Machine-learning estimates, not calculations

Al2O3 [R-3c], Ta migration by the interstitial mechanism, corundum, charge +1
functional: estimated hybrid DFT (HSE06)
migration barrier: 2.7 eV

diamond-cubic elemental silicon, Va_Si-mediated Au_Si diffusion, 1+ charge state
functional: ML-estimated DFT (r2SCAN)
migration barrier: 1.19 eV

4H-carborundum [No. 186], interstitial F atom adjacent to a Pd substitutional on C
functional: surrogate hybrid DFT (HSE06)
pair binding energy ((Pd_C–F_i) (q = +3) formed from Pd_C (q = +2) + F_i (q = +1), energy released on pairing): 0.87 eV

monoclinic ZrO2 [P21/c], Ge on Zr's site next to Mn on Zr's site
functional: surrogate hybrid DFT (HSE06)
pair binding energy ((Ge_Zr–Mn_Zr) (q = +2) formed from Ge_Zr (q = +1) + Mn_Zr (q = +1), energy released on pairing): 0.28 eV

zinc blende ZnTe, Ga diffusing interstitially, 1+ charge state
functional: surrogate DFT (r2SCAN)
migration barrier: 0.98 eV

wurtzite gallium mononitride, Va_Ga-mediated Mn_Ga diffusion, 1+ charge state
functional: ML-predicted DFT (r2SCAN)
migration barrier: 2.7 eV

monoclinic hafnium(IV) oxide, interstitial N atom adjacent to Hf on the O site
functional: estimated hybrid DFT (HSE06)
pair binding energy ((Hf_O–N_i) (q = +3) formed from Hf_O (q = +4) + N_i (q = -1), energy released on pairing): 3.51 eV

wurtzite BeO [P63mc], F on O's site next to interstitial Ni
functional: surrogate hybrid DFT (HSE06)
remark: shallow levels aren't counted
E_CBM - E(+1/−1): 2.55 eV

ZrSiO4 [I41/amd], Ga on O's site next to Y on Zr's site
functional: ML-hybrid DFT (HSE06)
remark: shallow levels aren't counted
E(+4/+2) - E_VBM: 1.9 eV

zinc blende ZnS [No. 216], interstitial Cl atom adjacent to a Cl substitutional on S
functional: ML-predicted hybrid DFT (HSE06)
pair binding energy ((Cl_S–Cl_i) (q = +2) formed from Cl_S (q = +1) + Cl_i (q = +1), energy released on pairing): -0.15 eV

wurtzite aluminium nitride, Va_N-mediated Ga_N diffusion, 1- charge state
functional: surrogate DFT (r2SCAN)
migration barrier: 4.66 eV

zinc blende indium monophosphide, Pt diffusing interstitially, 1+ charge state
functional: ML-DFT (r2SCAN)
migration barrier: 0.61 eV

monoclinic gallium sesquioxide, C substitutional on O adjacent to an Ag substitutional on Ga
functional: ML-estimated hybrid DFT (HSE06)
remark: shallow levels aren't counted
E(+4/+2) - E_VBM: 2 eV

diamond-cubic carbon, Fe diffusing interstitially, neutral charge state
functional: ML-predicted hybrid DFT (HSE06)
migration barrier: 1.21 eV